Task: estimate the ML model of a dielectric-dependent hybrid+SOC result for β-Al0.25In0.25Ga1.5O3/β-Al1.25Ga0.75O3 on β-Ga2O3(−201) (remark: this method failed a lab check).
Answer: conduction band offset E_c(β-Al1.25Ga0.75O3) − E_c(β-Al0.25In0.25Ga1.5O3) 0.90 eV

Q: What does an ML model of a dielectric-dependent hybrid+SOC give for the junction between CaSnO3 and LaAl0.25Sc0.75O3 grown on PbSn0.5Ti0.5O3(001) (remark: this method failed a lab check)?
A: The conduction band offset E_c(LaAl0.25Sc0.75O3) − E_c(CaSnO3) is 2.22 eV.